Machine-learning estimates, not calculations

wurtzite ZnO, nearest-neighbor pair of an I atom occupying an O site and substitutional Ag on the Zn sublattice; ML-predicted HSE06 (remark: shallow levels aren't counted); transition level for +2/+1 relative to the VBM 0.26 eV
monoclinic ZrO2, C_Zr-V_O complex; estimated HSE06 (remark: shallow levels aren't counted); ε(+2/0) − E_V 3.67 eV